Predictions of a model fitted to DFT for possibly hypothetical materials.

Compound  Symmetry  Case  Functional  Remark  Result
glassy Y0.72La0.28O1.5  -  -  ML-DFT (r2SCAN)  a learned potential made the glass  static dielectric constant ε0 20.3
amorphous W53Sn31Si10Ge6 oxide  -  -  ML-DFT (r2SCAN)  a learned potential made the glass  static dielectric constant ε0 9.6
monoclinic MgZn2(AsO4)2  P21/c, #14  substitutional Te on the As site  ML-r2SCAN with HSE06 band edges  further charges may be stable  trap level Et − Ev (0/-1) 3.71 eV
BaZn2F6  P-31m  S on F's site  ML-r2SCAN with HSE06 band edges  further charges may be stable  trap level Et − Ev (+1/0) 2.52 eV
glassy Hf0.47Al0.24Si0.17Zr0.12O1.88  -  -  ML-r2SCAN with HSE06's shift  a learned potential made the glass; this method failed a lab check  estimated Tauc bandgap Eg 5.59 eV
P63mc CuI(11-20)/R-3 MgPSe3(0001) heterojunction  -  -  ML-r2SCAN+rVV10 with HSE06 band edges  -  valence band lineup (CuI measured from MgPSe3) 1.31 eV
HfCu2  Cmcm  neutral Hf vacancy, Hf-rich  ML-DFT (r2SCAN)  -  formation energy 2.59 eV
orthorhombic ZrNb2Zn14Ga3Cu21Au7  Cmcm, #63  -  ML-DFT (r2SCAN)  -  estimated VBM–CBM gap 0.00 eV
orthorhombic La5Y2ZrCo4Au  Immm, #71  -  ML-DFT (r2SCAN)  -  formation enthalpy -0.12 eV atom⁻¹
tetragonal Ta4SiS2  I4/mcm, #140  -  ML-r2SCAN+rVV10, from the Fermi surface  -  mean plasma energy ħω_p 3.12 eV
glassy gallium yttrium aluminum oxynitride (Y/(Ga+Y+Al) = 0.24, Al/(Ga+Y+Al) = 0.21, N/(N+O) = 0.5)  -  -  ML-r2SCAN+rVV10  a learned potential made the glass  elastic modulus 131 GPa
tetragonal SnSe  P4/m, #83  -  ML-r2SCAN+rVV10  -  shear modulus μ 7.8 GPa
glassy silicon zirconium oxynitride (Zr/(Si+Zr) = 0.24, N/(N+O) = 0.3)  -  -  ML-r2SCAN+rVV10  a learned potential made the glass  elastic modulus 114 GPa
glassy As0.07Te0.54Se0.39  -  -  ML-r2SCAN with HSE06's shift  a learned potential made the glass; this method failed a lab check  estimated Tauc bandgap Eg 0.69 eV
amorphous Al46Mg30La17Si7 oxide  -  -  ML-DFT (r2SCAN)  a learned potential made the glass  formation energy per atom (ΔEf) -3.16 eV atom⁻¹
hexagonal Ta3Re2C4  P63/mmc, #194  (10-10) surface  an ML model of the study of adsorption in HSE06 (starting from r2SCAN's structures)  -  hybrid-DFT (HSE06) adsorption energy for *H -1.17 eV
C4H3N3O  Pna21  -  ML-r2SCAN+rVV10  -  effective mass of electrons 5.2 m_0
orthorhombic PbGe2O5  Cmce, #64  T = 300 K  ML-DFT (r2SCAN)  -  lattice thermal conductivity without isotope scattering 2.92 W m⁻¹ K⁻¹
GeSi2S6  C2/c  (001) surface, from the bulk band edges  ML-hybrid DFT (HSE06)  -  ionization potential 6.82 eV
Pt2Ga3/Si(111) stack  -  -  ML-DFT (r2SCAN)  -  interface energy 0.44 J m⁻²
monoclinic PdAu2F8  P21/c, #14  -  ML-DFT (r2SCAN)  without LO-TO splitting  highest Γ-point phonon frequency 604 cm^-1
monoclinic BaRuCl6  C2/c, #15  -  ML-r2SCAN+rVV10  without LO-TO splitting  highest Γ-point phonon frequency 356 cm^-1
In0.125Ga0.875As0.8125P0.1875/ZnCdS (Zn content 37.5%) grown on Ge(110)  -  -  ML-HSE06 with spin–orbit coupling  this method failed a lab check  valence band lineup (In0.125Ga0.875As0.8125P0.1875 measured from Zn0.375Cd0.625S) 1.45 eV
a-ZrO2/crystalline HfTiN2 interface  -  -  ML-DFT (r2SCAN)  a learned potential made the glass  work of separation W_sep without relaxation 2.58 J m⁻²
cubic HfNi4Zn  F-43m, #216  -  ML-DFT (r2SCAN)  -  resistivity ρ at 300 K 26.6 micro-ohm cm
monoclinic Rb2PtI6  P21/c, #14  -  ML-r2SCAN+rVV10  -  shear modulus μ 6.3 GPa
P-31m CaSb2O6(10-11)/R3m GeTe(11-20) heterojunction, coincidence cell 2  -  -  ML-r2SCAN+rVV10 with HSE06 band edges  -  valence band lineup (CaSb2O6 measured from GeTe) -4.00 eV
I-42d CuAlS2(101) on I-42m Cu2ZnGeS4(110)  -  -  ML-r2SCAN+rVV10  this method failed a lab check  work of separation W_sep 0.83 J m⁻²
triclinic C10H14As8O2  P-1, #2  -  ML-r2SCAN+rVV10  -  hole eff. mass 2.25 m_0
InGaAs (In content 81.25%)/Al0.8125Ga0.1875As0.375Sb0.625 grown on InAs(001)  -  -  ML-HSE06 with spin–orbit coupling  this method failed a lab check  conduction band lineup (Al0.8125Ga0.1875As0.375Sb0.625 measured from In0.8125Ga0.1875As) 1.17 eV
hexagonal Sc11Cu4In9  P63/mmc, #194  -  ML-DFT (r2SCAN)  -  formation enthalpy -0.46 eV atom⁻¹
PdSn4/AlSb(001) stack  -  -  ML-r2SCAN with HSE06 band edges  this method failed a lab check  n-type Schottky barrier 0.95 eV